| compound | space group | theory | binding energy per atom relative to free atoms (SOC included) [eV per atom] |
|---|---|---|---|
| IrRh2Mo | Ama2 | ML-r²SCAN | 5.97 |
| Co3TaRh2 | P4/mmm | ML-r²SCAN | 5.47 |
| Mn2Pt4AlSn | R-3m | ML-r²SCAN | 4.87 |
| Pt2Pd9Sb | P4/mmm | ML-r²SCAN | 4.31 |